Estimates, from a fitted model

For each compound: ML-estimated tensile modulus [GPa]; ML-estimated melting point T_m [kelvins]
CaBeBi2O5 (calcium beryllium bismuth oxide) (P21/c): 90 1333
Nb2MgGe (niobium magnesium germanide): 176 1803
Ag2S0.07Se0.93: 32.9 1071
Ti2V2O3Sb: 169 1980
Nd2InSi2 (neodymium indium silicide): 103 1586
Hf2Ni12P7 (P-6): 205 1527
Sc2Sn2O7: 266 2127
SiZrTaNbC4: 302 2495